Surrogate-model predictions

Formula; Functional; Remark; Ideal work of separation [J m-2]
Zn(0001) (P6₃/mmc)/Te(101̄0) (P3₁21); surrogate r²SCAN+rVV10; this method failed a lab check: work of separation; 0.53
NbN(101̄0) (P6̄m2)/Y₃Ge₅(001) (Fdd2); surrogate r²SCAN+rVV10; -; 1.45
NbIr(100) (P4/mmm)/Sr₂Ru₃O₁₀(101̄) (C2/m); surrogate r²SCAN+rVV10; -; 5.45
ZrO₂(110) (Fm3̄m)/ZnO(112̄0) (P6₃mc); surrogate r²SCAN+rVV10; -; 1.62